Q: What does ML-r2SCAN+rVV10 give for amorphous Ta60Si32Y8 oxide (remark: a learned potential made the glass)?
A: The density (d) is 5.8 g/cm3.

Task: estimate the ML-r2SCAN meta-GGA result for a-Pt39Fe33Ti28 (at.%) (remark: a learned potential made the glass).
Answer: density (d) 11.6 g/cm3

Q: What does ML-r2SCAN+rVV10 give for melt-quenched amorphous (In2O3)0.301(GeO2)0.534(Al2O3)0.068(SnO2)0.096 (remark: a learned potential made the glass)?
A: The density (d) is 5.6 g/cm3.

Task: estimate the ML-r2SCAN+rVV10 result for amorphous Sb15Te5S74Se6 (remark: a learned potential made the glass).
Answer: density (d) 3.2 g/cm3

Task: estimate the ML-r2SCAN meta-GGA result for a-Ir88Zr6C6 (at.%) (remark: a learned potential made the glass).
Answer: density (d) 15.1 g/cm3

Task: estimate the ML-r2SCAN+rVV10 result for melt-quenched amorphous (TiO2)0.639(Ta2O5)0.245(Bi2O3)0.116 (remark: a learned potential made the glass).
Answer: density (d) 6.5 g/cm3

Task: estimate the ML-r2SCAN+rVV10 result for melt-quenched amorphous (In2O3)0.713(Al2O3)0.139(WO3)0.148 (remark: a learned potential made the glass).
Answer: density (d) 6.5 g/cm3

Q: What does ML-r2SCAN+rVV10 give for melt-quenched amorphous (SiO2)0.658(B2O3)0.174(La2O3)0.168 (remark: a learned potential made the glass)?
A: The density (d) is 3.5 g/cm3.

Task: estimate the ML-r2SCAN meta-GGA result for a-Ca62Fe19Ga19 (at.%) (remark: a learned potential made the glass).
Answer: density (d) 2.6 g/cm3

Task: estimate the ML-r2SCAN meta-GGA result for amorphous Co51B34Hf15 (remark: a learned potential made the glass).
Answer: density (d) 9.8 g/cm3

Q: What does ML-r2SCAN+rVV10 give for melt-quenched amorphous (SiO2)0.77(ZnO)0.23 (remark: a learned potential made the glass)?
A: The density (d) is 2.7 g/cm3.

Q: What does ML-r2SCAN+rVV10 give for amorphous Ga20Ni65Se15 (remark: a learned potential made the glass)?
A: The density (d) is 7.9 g/cm3.

Q: What does ML-r2SCAN+rVV10 give for melt-quenched amorphous (TiO2)0.81(HfO2)0.19 (remark: a learned potential made the glass)?
A: The density (d) is 5.1 g/cm3.

Q: What does ML-r2SCAN+rVV10 give for melt-quenched amorphous (ZnO)0.643(Bi2O3)0.107(In2O3)0.083(GeO2)0.167 (remark: a learned potential made the glass)?
A: The density (d) is 6.4 g/cm3.

Q: What does ML-r2SCAN+rVV10 give for melt-quenched amorphous (Ta2O5)0.547(Al2O3)0.34(GeO2)0.113 (remark: a learned potential made the glass)?
A: The density (d) is 6.2 g/cm3.

Task: estimate the ML-r2SCAN+rVV10 result for amorphous 78.7TiO₂-12.4Nb₂O₅-9PbO (mol%) (remark: a learned potential made the glass).
Answer: density (d) 4.6 g/cm3